According to ML-r2SCAN+U, ScSnMoO6 in P42nm has an E_f of -2.5 eV atom⁻¹.